# Values estimated by a neural network (not simulated directly)

Compound  Functional  Interfacial energy σ [J m-2]
Ti3Au/H-terminated diamond(111) Schottky junction  ML-r²SCAN  0.94